crystal	space group	method	maximum phonon wavenumber [cm^-1]
GaCu₂Sr	No. 166	ML-r2SCAN	239
Fe2WO6	Pbcn	ML-r2SCAN+U	842
Ca₄B₆O₁₃	No. 217	ML-r2SCAN	1264
Sr2MnC3	P-4n2	ML-r2SCAN	1443
Re3Pd4	Immm	ML-r2SCAN	225
Ba3CaMg4Ti6C2O24	P-1	ML-r2SCAN+U	1470
Gd₂O₂N	No. 164	ML-r2SCAN	730
ThSeS	P4/nmm	ML-r2SCAN	325
FeSrSi₂O₆	No. 2	ML-r2SCAN+U	1124
LaCoTeO6	P312	ML-r2SCAN+U	732
K₂Cr₃C₃O₉F₂	No. 194	ML-r2SCAN+rVV10	1649
MoSi	No. 62	ML-r2SCAN	450
CaAc(CO3)2	R-3	ML-r2SCAN+U	1567
NiScP	No. 194	ML-r2SCAN	396
KYbO2	R-3m	ML-r2SCAN	522
Lu4Al2O9	P-3c1	ML-r2SCAN	747